Estimated by a model fitted to DFT

## SmRh(100) covered by Ti5Si3(10-10)
ML-predicted r2SCAN+rVV10 results
W_sep: 4.5 J/m2

## K3Sb(10-11) covered by CaPtO3(011)
ML-predicted r2SCAN+rVV10 results
W_sep: 1.4 J/m2

## BiTi8O7(010) covered by BaMoO3(100)
ML-predicted r2SCAN+rVV10 results
W_sep: 1.4 J/m2

## Pnnm FeSe2(010) on P-31m CaSb2O6(11-20)
ML-predicted r2SCAN+rVV10 results
W_sep: 1.4 J/m2

## P-6m2 NbN(10-10) on I-43m Li3NbO4(100)
ML-predicted r2SCAN+rVV10 results
remark: this method failed a lab check: work of separation
W_sep: 1.7 J/m2

## R-3m Bi(01-12) on P213 RuSi(110)
ML-predicted r2SCAN+rVV10 results
remark: this method failed a lab check: work of separation
W_sep: 1.8 J/m2

## Pd(111) on SnO(001) (litharge structure)
ML-predicted r2SCAN+rVV10 results
remark: this method failed a lab check: a work of adhesion's change between two substrates
W_sep: 2.3 J/m2

## MoP(10-11) covered by Hf2Te(001)
ML-predicted r2SCAN+rVV10 results
W_sep: 2.2 J/m2

## Pm-3m TmTl(100) on C2/m Nb6C5(110)
ML-predicted r2SCAN+rVV10 results
W_sep: 3.4 J/m2

## I41/amd Mo2N(001) on Pm-3m TaIr3(100)
ML-predicted r2SCAN+rVV10 results
W_sep: 4.7 J/m2

## CrSBr(001) covered by TiSi2(111) (Fddd)
ML-predicted r2SCAN+rVV10 results
remark: this method failed a lab check: work of separation
W_sep: 0.3 J/m2

## trigonal La2O3(0001) covered by Pt2Si(101)
ML-predicted r2SCAN+rVV10 results
remark: this method failed a lab check: work of separation
W_sep: 1.1 J/m2

## TiAl-terminated antiperovskite-type Ti3AlC(111) covered by Ba(110)
ML-predicted r2SCAN+rVV10 results
remark: this method has passed no lab check, and failed one on pairs that react
W_sep: 1.7 J/m2

## P42/mnm TaO2(100) on P-3m1 BaMg2Sb2(0001)
ML-predicted r2SCAN+rVV10 results
remark: this method failed a lab check: work of separation
W_sep: 1 J/m2

## C40-type NbSi2(11−21) covered by Zn(0001)
ML-predicted r2SCAN+rVV10 results
remark: this method has passed no lab check, and failed one on pairs that react
W_sep: 2.2 J/m2

## Pr2O2S(01-11) covered by Pt(110)
ML-predicted r2SCAN+rVV10 results
remark: this method failed a lab check: work of separation
W_sep: 1.8 J/m2

## P63/mcm Hf5Ge3(10-10) on Pnma CaTiO3(001)
ML-predicted r2SCAN+rVV10 results
remark: this method failed a lab check: work of separation
W_sep: 2.6 J/m2

## NbIr3(100) covered by MgB2(10-11)
ML-predicted r2SCAN+rVV10 results
W_sep: 4.2 J/m2

## Mo(100) covered by Hf2S(0001)
ML-predicted r2SCAN+rVV10 results
W_sep: 5.1 J/m2

## Cs2S(100) covered by IrSi(011)
ML-predicted r2SCAN+rVV10 results
remark: this method failed a lab check: work of separation
W_sep: 0.9 J/m2

## HfTe3(001) covered by Al(110)
ML-predicted r2SCAN+rVV10 results
W_sep: 1 J/m2

## K(110) on W2B(101) (CuAl2 structure)
ML-predicted r2SCAN+rVV10 results
remark: this method has passed no lab check, and failed one on pairs that react
W_sep: 1.2 J/m2

## ScNiBi(110) covered by Cu2O(110)
ML-predicted r2SCAN+rVV10 results
W_sep: 2.2 J/m2

## Ti2InN(0001) covered by CoGe(001)
ML-predicted r2SCAN+rVV10 results
W_sep: 4.4 J/m2